Please note that all values here are machine-learned estimates of the indicated method's results, not actual calculations or measurements. Some random noise has been added.

ML-HSE06 binding energy (drop in energy from two distant neutral defects to one neutral pair) for the nearest-neighbour configuration of interstitial Al and Mg on the Si sublattice in Si: 2.5 eV.
Question: For an extra H atom between lattice sites located at the Si(110)/NbGe2 (CrSi2 type) boundary (remark: an idealized interface), what is the interfacial segregation energy in ML-r2SCAN? Answer: -1.5 eV.
Density functional theory with ML-r2SCAN puts the segregation energy per dopant atom for interstitial Pt at the plane of contact between W (bcc) and Ge(001) (remark: an idealized interface) at -2.10 eV.
Note on α-cristobalite-type SiO2(111) coated with CuPd(110), with H at a coverage of 1/4 ML at the boundary (remark: this method failed a lab check: a work of adhesion's change between two substrates): relaxed adhesion energy (work per area to split the interface, minimized over which surface keeps the impurity) with ML-r2SCAN+rVV10 is 0.9 J/m².
The value we adopt for the ML-r2SCAN+rVV10 work of adhesion (energy per area to part the interface into relaxed surfaces, leaving the impurity where the energy is lower) of rock salt-type TiN(001) covered first with 1.2e15 Mn atoms per square centimetre and then with Mg(0001) (remark: this method has passed no lab check, and failed one on pairs that react) is about 2.7 J/m2.
Note on a single Ti atom replacing In and the Br-on-As substitution in adjacent positions in the InGaAs2 (P-4m2) lattice (remark: all defects neutral): pair binding energy with ML-HSE06 is 0.3 eV.
The entry for Sb occupying one Ge site at the interface that Ge(001) forms with HfSi2 (remark: an idealized interface) records the ML-r2SCAN solute segregation energy (energy with the dopant at its preferred interface site less that with it in the semiconductor) as -1.2 eV.
Q: What is the ML-r2SCAN interfacial segregation energy for substitutional P in the interfacial region of LaOs2 (relaxed from COD 1537874)/Si(111) (remark: an idealized interface)? A: -1.5 eV.
Going by ML-r2SCAN+rVV10, the relaxed work of separation (cost per unit area of detaching the film, with the impurity on the more favourable face) for the V(110)/spinel-type MgAl2O4(001) boundary decorated with S impurities at 7.7e14 cm⁻² (remark: this method failed a lab check: a work of adhesion's change between two substrates) should be 0.3 J/m².
The entry for the nearest-neighbour pair of one Mn atom in place of a host Si atom and substitutional Te on the Si site in Si (remark: all defects neutral) records the ML-HSE06 pair binding energy as 2.43 eV.
In this work, the interfacial segregation energy (energy at the preferred interface site, taking the semiconductor interior as zero) for Cu on Si(111) with interstitial Co at the interface (remark: an idealized interface) at the ML-r2SCAN level is -1.4 eV.
What does ML-r2SCAN give for the interfacial segregation energy of substitutional Se on the Si site at the interface of Si(111) with an overlayer of LaRh3 (remark: an idealized interface)? -2.1 eV.
